Machine-learning estimates, not calculations

Imma Ca3GeO(110) on P21/m PbTi3O7(001); ML-r2SCAN+rVV10; work of separation W_sep 1.83 J/m2
film of Fe (110) on WB (112); ML-r2SCAN+rVV10 (remark: this method has passed no lab check, and failed one on pairs that react); work of separation W_sep 4.59 J/m2
P42/nmc HfO2(001) on Pm-3m RbCaF3(110); ML-r2SCAN+rVV10; work of separation W_sep 1.27 J/m2
trigonal Ni2In3 (01-11)/cubic TiW (110) [bcc (110)] interface; ML-r2SCAN+rVV10; work of separation W_sep 3.2 J/m2
monoclinic LuNbO4 (010)/orthorhombic Ag2BaSnSe4 (001) interface; ML-r2SCAN+rVV10; work of separation W_sep 0.54 J/m2
cubic TiIr3 (111)/TaN (11-20) [P-62m] interface; ML-r2SCAN+rVV10; work of separation W_sep 3.11 J/m2
marcasite-type NiSb2 (010)/cubic LaRh2 (110) interface; ML-r2SCAN+rVV10; work of separation W_sep 2.62 J/m2
CrSi2-type NbGe2 (0001)/tetragonal Cu2HgSiTe4 (001) interface; ML-r2SCAN+rVV10 (remark: this method failed a lab check: work of separation); work of separation W_sep 1.27 J/m2